Estimated by a model fitted to DFT

| formula | space group | system | method | result |
|---|---|---|---|---|
| alpha-aluminum(III) oxide | R$\bar{3}$c, rhombohedral | Al vacancy adjacent to Cr at an interstitial site | surrogate HSE06 | binding energy (positive if they attract) (Fermi level at the conduction band's bottom) 0.34 eV |
| zinc-blende GaAs | F-43m | C on Ga's site next to Hf on Ga's site | ML-HSE06 | binding energy (positive if they attract) (Fermi level at mid-gap) -0.1 eV |
| bixbyite diindium trioxide | - | substitutional Be impurity at the In site adjacent to a substitutional Be impurity at the In site | ML-estimated HSE06 | binding energy (positive if they attract) (Be_In(0) + Be_In(0) → Be_In–Be_In(0)) 0.96 eV |
| monoclinic hafnium(IV) oxide | P2$_{1}$/c, monoclinic | substitutional Li impurity at the Hf site adjacent to a substitutional P impurity at the O site | surrogate HSE06 | binding energy (positive if they attract) (Li_Hf(-1) + P_O(+7) → Li_Hf–P_O(+6)) 5.36 eV |